Surrogate-model predictions for known or invented materials

Crystal; Space group; Case; Functional; Ionization energy [eV]
(10-1) Ca6Pt3RhO12 surface; P-1; -; ML-r²SCAN; 3.11
(22-1) Ca2BeMg3P4 surface; C2/m; -; ML-r²SCAN; 4.12
(010) Al2TeSe2 surface; Cc; -; ML-r²SCAN; 5.73
(101) MgAlCrO4 surface; Imma; -; ML-r2SCAN+U+rVV10; 4.05
(100) Pb2PdO3 surface; C2/c; -; ML-r²SCAN; 4.15
(010) Tl2MoO6 surface; Pbca; -; ML-r²SCAN; 7.39
(120) AlVGeO5 surface; Pnma; -; ML-r²SCAN; 5.52
O6As4; P21/c; (102) surface; ML-r2SCAN+D4; 6.02
(1-10) C4H6AuClN2 surface; P1; -; ML-r2SCAN+rVV10; 6.07
(010) Sr2LaNbO6 surface; P21/c; -; ML-r²SCAN; 5.45
(111) cubic double perovskite Ba2ZnUO6 surface; -; -; ML-r²SCAN; 4.54
(010) Al4Fe4Ni3B3O19 surface; Pnma; -; ML-r²SCAN; 5.33
Zn2AsBr; Pmmn; (001) surface; ML-r2SCAN+rVV10; 5.53
GeTeS; I212121; (001) surface; ML-r²SCAN; 5.54
(101) BiV3O9 surface; C2221; -; ML-r²SCAN; 8.08
(010) Sr2YCoO5 surface; P-1; -; ML-r²SCAN; 3.73
(111) As2Ge3 surface; P-1; -; ML-r2SCAN+D4; 4.87
(100) Tl2Se5 surface; C2/m; -; ML-r2SCAN+rVV10; 4.82
(10-12) BaCaCdCl6 surface; P-31c; -; ML-r2SCAN+rVV10; 7.31
(10-17) LiGdTe2 surface; R-3m; -; ML-r²SCAN; 4.96
(01-15) Ca5Ta2Ru2O14 surface; R-3m; -; ML-r²SCAN; 4.17
indium arsenate (InAsO4); P2/c; (11-1) slab; ML-r²SCAN; 7.81
(100) Cu2SiS3 surface; P21/c; -; ML-r²SCAN; 5.20
(012) AlRuVO5 surface; P21/c; -; ML-r2SCAN+U; 5.48